These calculated values have been blurred a little, so none is exact.

At the approximate HSE06 with spin–orbit coupling level, the electron Schottky barrier shift ΔφBn for Al for Si in the film (site 7, with 6 Ti and 2 Si as neighbours) at a contact of amorphous Ti0.50Si0.50 on Si, sample 1 is -0.02 eV.
Density functional theory with approximate r2SCAN (Ansatz, on VASP's structure) puts the electron Schottky barrier shift ΔφBn for substitutional Ga on Si site 8 (7 Ti and 2 Si neighbors) in the film of the amorphous Ti0.50Si0.50/Si contact (sample 15) at -0.02 eV.
Note that the approximate HSE06 (Ansatz, unrelaxed) electron Schottky barrier shift ΔφBn for substitutional P on Si site 1 (1 Ge and 3 Si neighbours) in plane 3 of the a-Ti0.50(Si,Ge)0.50/Si0.5Ge0.5 contact (wide sample 10) is about -0.5 eV.
With exchange and correlation described by approximate r2SCAN (VASP, unrelaxed, k points: 3), the electron Schottky barrier shift ΔφBn for the sulfur dopant occupying the silicon position next to 3 Ge and 1 Si (site 1) within amorphous Ti0.50(Si,Ge)0.50 in contact with Si0.5Ge0.5 (wide sample 6) is about -0.3 eV.
Based on approximate HSE06 (VASP, unrelaxed, k points: 2, spin: True), the electron Schottky barrier shift ΔφBn for S substituting for Ge in an amorphous Ti0.62(Si,Ge)0.38 contact film on Si0.5Ge0.5 (sample 4, site 6, 7 Ti and 2 Si neighbors) is estimated at about -0.2 eV.
The approximate HSE06 with spin–orbit coupling functional places the electron Schottky barrier shift ΔφBn for Sb for Si in plane 1 (site 1, with 1 Ni and 3 Si as neighbours) at a contact of amorphous Ni0.50Si0.50 on Si, sample 4 at -0.2 eV.
